Predictions of a model fitted to DFT for possibly hypothetical materials (not simulated directly):

ML-DFT (r2SCAN) run on ZrFe4Si2 (I41/amd), (116) surface finished: work function φ = 4.29 eV
ML-DFT (r2SCAN) run on tetragonal Cu5DyGa6Y (P-4m2), (112) slab finished: work function φ = 4.21 eV
ML-DFT (r2SCAN) run on trigonal Mo3TaZr2 (P-3m1), (01-11) slab finished: work function φ = 3.65 eV
ML-DFT (r2SCAN) run on orthorhombic AuHf3O (Pnma), (001) slab finished: work function φ = 3.44 eV